{"formula": "β-Al1.5In0.5O3/β-AlIn0.5Ga0.5O3 on β-Ga2O3(010)", "xc": "an ML model of a dielectric-dependent hybrid+SOC", "remark": "this method failed a lab check", "VBO (β-Al1.5In0.5O3 relative to β-AlIn0.5Ga0.5O3) [eV]": -0.18}
{"formula": "BiScO3/BaZrO3 heterostructure on a (001) SrTiO3 substrate", "xc": "an ML model of a dielectric-dependent hybrid+SOC", "remark": "this method failed a lab check", "VBO (BiScO3 relative to BaZrO3) [eV]": 1.25}
{"formula": "β-Al0.5In0.5GaO3/β-Ga2O3 heterostructure on a (010) β-Al0.25In0.25Ga1.5O3 substrate", "xc": "an ML model of a dielectric-dependent hybrid+SOC", "remark": "this method failed a lab check", "VBO (β-Al0.5In0.5GaO3 relative to β-Ga2O3) [eV]": 0.19}
{"formula": "PbZr0.75Ti0.25O3/KTaO3 heterostructure on a (001) BiGaO3 substrate", "xc": "an ML model of a dielectric-dependent hybrid+SOC", "remark": "this method failed a lab check", "VBO (PbZr0.75Ti0.25O3 relative to KTaO3) [eV]": 1.23}
{"formula": "KNbO3/KTa0.5Nb0.5O3 on PbZr0.25Ti0.75O3(001)", "xc": "an ML model of a dielectric-dependent hybrid+SOC", "remark": "this method failed a lab check", "VBO (KNbO3 relative to KTa0.5Nb0.5O3) [eV]": 0.10}
{"formula": "BaHf0.75Ti0.25O3/SrSnO3 heterostructure on a (001) GdScO3 substrate", "xc": "an ML model of a dielectric-dependent hybrid+SOC", "remark": "this method failed a lab check", "VBO (BaHf0.75Ti0.25O3 relative to SrSnO3) [eV]": 0.48}
{"formula": "Sr0.5Pb0.5SnO3/Ba0.5Ca0.5Sn0.75Ti0.25O3 heterostructure on a (001) Sr0.5Pb0.5SnO3 substrate", "xc": "an ML model of a dielectric-dependent hybrid+SOC", "remark": "this method failed a lab check", "VBO (Sr0.5Pb0.5SnO3 relative to Ba0.5Ca0.5Sn0.75Ti0.25O3) [eV]": 0.86}
{"formula": "β-Ga2O3/β-(Al0.625Ga0.375)2O3 heterostructure on a (−201) β-Al0.5Ga1.5O3 substrate", "xc": "an ML model of a dielectric-dependent hybrid+SOC", "remark": "this method failed a lab check", "VBO (β-Ga2O3 relative to β-Al1.25Ga0.75O3) [eV]": 0.30}
{"formula": "β-Al0.25In0.25Ga1.5O3/β-(Al0.375Ga0.625)2O3 heterostructure on a (001) β-Al2O3 substrate", "xc": "an ML model of a dielectric-dependent hybrid+SOC", "remark": "this method failed a lab check", "VBO (β-Al0.25In0.25Ga1.5O3 relative to β-Al0.75Ga1.25O3) [eV]": 0.15}
{"formula": "YScO3/LaAl0.5Sc0.5O3 heterostructure on a (001) LSAT substrate", "xc": "an ML model of a dielectric-dependent hybrid+SOC", "remark": "this method failed a lab check", "VBO (YScO3 relative to LaAl0.5Sc0.5O3) [eV]": 0.05}
{"formula": "KTa0.5Nb0.5O3/BiAlO3 heterostructure on a (001) SrZr0.75Sn0.25O3 substrate", "xc": "an ML model of a dielectric-dependent hybrid+SOC", "remark": "this method failed a lab check", "VBO (KTa0.5Nb0.5O3 relative to BiAlO3) [eV]": -0.30}
{"formula": "LaLuO3/BaZrO3 on Ba0.5Sr0.5HfO3(001)", "xc": "an ML model of a dielectric-dependent hybrid+SOC", "remark": "this method failed a lab check", "VBO (LaLuO3 relative to BaZrO3) [eV]": 0.64}
{"formula": "BaTi0.5Ge0.5O3/Ca0.5Pb0.5SnO3 heterostructure on a (001) BaTiO3 substrate", "xc": "an ML model of a dielectric-dependent hybrid+SOC", "remark": "this method failed a lab check", "VBO (BaTi0.5Ge0.5O3 relative to Ca0.5Pb0.5SnO3) [eV]": -0.57}
{"formula": "β-(Al0.375Ga0.625)2O3/β-Al1.25In0.5Ga0.25O3 heterostructure on a (−201) β-Ga2O3 substrate", "xc": "an ML model of a dielectric-dependent hybrid+SOC", "remark": "this method failed a lab check", "VBO (β-Al0.75Ga1.25O3 relative to β-Al1.25In0.5Ga0.25O3) [eV]": -0.22}
{"formula": "β-(Al0.375Ga0.625)2O3/β-(In0.125Ga0.875)2O3 heterostructure on a (−201) β-AlIn0.5Ga0.5O3 substrate", "xc": "an ML model of a dielectric-dependent hybrid+SOC", "remark": "this method failed a lab check", "VBO (β-Al0.75Ga1.25O3 relative to β-In0.25Ga1.75O3) [eV]": -0.15}
{"formula": "NaTa0.5Sb0.5O3/LaGaO3 heterostructure on a (001) LaAl0.75Ga0.25O3 substrate", "xc": "an ML model of a dielectric-dependent hybrid+SOC", "remark": "this method failed a lab check", "VBO (NaTa0.5Sb0.5O3 relative to LaGaO3) [eV]": -0.67}
{"formula": "β-(Al0.25Ga0.75)2O3/β-Al0.25In0.25Ga1.5O3 heterostructure on a (010) β-Al0.75Ga1.25O3 substrate", "xc": "an ML model of a dielectric-dependent hybrid+SOC", "remark": "this method failed a lab check", "VBO (β-Al0.5Ga1.5O3 relative to β-Al0.25In0.25Ga1.5O3) [eV]": 0.02}
{"formula": "β-Al1.5In0.5O3/β-AlGaO3 on β-Al1.25Ga0.75O3(010)", "xc": "an ML model of a dielectric-dependent hybrid+SOC", "remark": "this method failed a lab check", "VBO (β-Al1.5In0.5O3 relative to β-AlGaO3) [eV]": -0.19}
{"formula": "Sr0.5Pb0.5SnO3/LaScO3 heterostructure on a (001) SrZrO3 substrate", "xc": "an ML model of a dielectric-dependent hybrid+SOC", "remark": "this method failed a lab check", "VBO (Sr0.5Pb0.5SnO3 relative to LaScO3) [eV]": 0.43}
{"formula": "CaSn0.75Ti0.25O3/SrZrO3 on LaGa0.75Sc0.25O3(001)", "xc": "an ML model of a dielectric-dependent hybrid+SOC", "remark": "this method failed a lab check", "VBO (CaSn0.75Ti0.25O3 relative to SrZrO3) [eV]": -0.07}
{"formula": "PbSn0.5Ti0.5O3/Ba0.5Pb0.5TiO3 heterostructure on a (001) SrTiO3 substrate", "xc": "an ML model of a dielectric-dependent hybrid+SOC", "remark": "this method failed a lab check", "VBO (PbSn0.5Ti0.5O3 relative to Ba0.5Pb0.5TiO3) [eV]": -0.14}
{"formula": "BiAlO3/SrSn0.5Ti0.5O3 on K0.5Na0.5TaO3(001)", "xc": "an ML model of a dielectric-dependent hybrid+SOC", "remark": "this method failed a lab check", "VBO (BiAlO3 relative to SrSn0.5Ti0.5O3) [eV]": 0.90}
{"formula": "PbHfO3/K0.5Na0.5Ta0.75Nb0.25O3 on LaScO3(001)", "xc": "an ML model of a dielectric-dependent hybrid+SOC", "remark": "this method failed a lab check", "VBO (PbHfO3 relative to K0.5Na0.5Ta0.75Nb0.25O3) [eV]": 0.75}
{"formula": "PbZrO3/CaTiO3 on SrTiO3(001)", "xc": "an ML model of a dielectric-dependent hybrid+SOC", "remark": "this method failed a lab check", "VBO (PbZrO3 relative to CaTiO3) [eV]": 0.94}
{"formula": "β-Ga2O3/β-(Al0.125Ga0.875)2O3 heterostructure on a (010) β-Al1.5Ga0.5O3 substrate", "xc": "an ML model of a dielectric-dependent hybrid+SOC", "remark": "this method failed a lab check", "VBO (β-Ga2O3 relative to β-Al0.25Ga1.75O3) [eV]": -0.02}
{"formula": "KTaO3/KTa0.75Sb0.25O3 heterostructure on a (001) LaScO3 substrate", "xc": "an ML model of a dielectric-dependent hybrid+SOC", "remark": "this method failed a lab check", "VBO (KTaO3 relative to KTa0.75Sb0.25O3) [eV]": 0.18}
{"formula": "BiAlO3/Na0.5Ag0.5SbO3 heterostructure on a (001) LSAT substrate", "xc": "an ML model of a dielectric-dependent hybrid+SOC", "remark": "this method failed a lab check", "VBO (BiAlO3 relative to Na0.5Ag0.5SbO3) [eV]": -0.08}
{"formula": "LaGaO3/PbSnO3 heterostructure on a (001) SrTiO3 substrate", "xc": "an ML model of a dielectric-dependent hybrid+SOC", "remark": "this method failed a lab check", "VBO (LaGaO3 relative to PbSnO3) [eV]": -0.66}
{"formula": "BiLuO3/LaAl0.25Sc0.75O3 heterostructure on a (001) Ba0.5Sr0.5ZrO3 substrate", "xc": "an ML model of a dielectric-dependent hybrid+SOC", "remark": "this method failed a lab check", "VBO (BiLuO3 relative to LaAl0.25Sc0.75O3) [eV]": 0.81}
{"formula": "KNbO3/La0.5Bi0.5Al0.25Sc0.75O3 heterostructure on a (001) K0.5Ag0.5TaO3 substrate", "xc": "an ML model of a dielectric-dependent hybrid+SOC", "remark": "this method failed a lab check", "VBO (KNbO3 relative to La0.5Bi0.5Al0.25Sc0.75O3) [eV]": -0.78}
{"formula": "Na0.5Ag0.5SbO3/La0.5Y0.5ScO3 heterostructure on a (001) SrTiO3 substrate", "xc": "an ML model of a dielectric-dependent hybrid+SOC", "remark": "this method failed a lab check", "VBO (Na0.5Ag0.5SbO3 relative to La0.5Y0.5ScO3) [eV]": 0.55}
{"formula": "β-Al0.75Ga1.25O3/β-Al0.25In0.25Ga1.5O3 on β-Al0.25Ga1.75O3(010)", "xc": "an ML model of a dielectric-dependent hybrid+SOC", "remark": "this method failed a lab check", "VBO (β-Al0.75Ga1.25O3 relative to β-Al0.25In0.25Ga1.5O3) [eV]": -0.01}